Estimated by a model fitted to DFT

Formula  Symmetry  Case  Method  Result
β-Ga2O3  C2/m  Cr at an interstitial site next to the V_O defect  ML-estimated HSE06  charge-conserving binding energy for v_O(+2) + Cr_i(+3) → v_O–Cr_i(+5) -1.51 eV
α-Al2O3  -  Sn on Al's site next to Ta on Al's site  estimated HSE06  pair binding energy at total charge +1 1.2 eV
monoclinic HfO2  P21/c  Nb substituting for Hf next to Ta at a Hf site  ML-HSE06  binding energy (Fermi level at mid-gap) -0.15 eV
monoclinic ZrO2  -  nearest-neighbour configuration of substitutional Be on the Zr site and Ca occupying one Zr site  estimated HSE06  binding energy of the -4 complex -0.33 eV
3C-SiC  F-43m  Cl_C-Ti_C pair  ML-HSE06  binding energy at E_F = the conduction band's bottom 0.43 eV
w-AlN  -  B on Al's site next to Te on N's site  surrogate HSE06  energy released by the reaction B_Al(0) + Te_N(-1) → B_Al–Te_N(-1) 2.04 eV
α-quartz SiO2  P3221  Fe atom at an interstitial site beside C replacing a Si atom  ML-predicted HSE06  complex binding energy for total charge -2 2.2 eV
hexagonal BN  -  first-neighbour pair formed by Mo on the B sublattice and substitutional F on the N site  ML-predicted HSE06  neutral-state association energy 3.06 eV
SiGe, ordered as zinc blende (the real alloy is random)  -  Pd on Ge's site next to interstitial H  ML-predicted HSE06  binding energy (positive if they attract) (between neutral defects) 1.37 eV
2H-MoS2  P63/mmc  Be on Mo's site next to Ta on Mo's site  ML-estimated HSE06  binding energy for Be_Mo(-2) + Ta_Mo(-1) → Be_Mo–Ta_Mo(-3) -0.85 eV
cubic GaAs  -  nearest-neighbour configuration of Sn occupying one Ga site and As on the Ga sublattice  estimated HSE06  binding energy with pair and constituents neutral 0.11 eV
hexagonal La2O3  -  nearest-neighbour pair of the Ga_La substitutional defect and substitutional Ge on the La site  surrogate HSE06  charge-neutral pair binding energy 0.27 eV